Neural-network predictions (not calculations)

ML-r2SCAN+rVV10 predicts that BL SnPAsO3 (remark: this method failed a lab check) has a work of separation of 0.310 J/m².
ML-r2SCAN+U predicts that Ba2O5Ti2 (P4/mmm) has a predicted band gap of 0.00 eV.
ML-HSE06 with spin–orbit coupling gives the MgS1−xTex (x = 0.8125)/In0.8125Al0.125Ga0.0625As heterojunction, coherently strained to (001)-oriented InP (remark: this method failed a lab check) an electron barrier from the first layer into the second of -1.25 eV.
ML-DFT (r2SCAN) gives Cr2La3O8(112) (P1) an ionization potential of 4.43 eV.
ML-RPBE predicts that C5Ca2Ta2(100) (Pbam) has an adsorption energy of N by RPBE of -0.62 eV.
ML-HSE06 with spin–orbit coupling gives AlAs0.625P0.375/In0.8125Ga0.1875P on InP(001) (remark: this method failed a lab check) an electron barrier from the first layer into the second of -0.11 eV.
ML-r2SCAN+rVV10 with HSE06 band edges predicts that Mg2Si (111) grown on Ga2AsP (001) [zincblende (100)] has a valence offset (film less substrate) of 0.11 eV.
ML-r2SCAN+rVV10 predicts that AgBr2Rb(011) (P1) (from the bulk band edges) has an ionization potential of 5.63 eV.